Surrogate-model predictions

Q: What does ML-predicted HSE06 hybrid DFT give for Se on O's site next to interstitial Cu in HfO2 (Pca21) (remark: shallow levels aren't counted)?
A: The charge-state transition level (+7/+8) referenced to the VBM is 0.2 eV.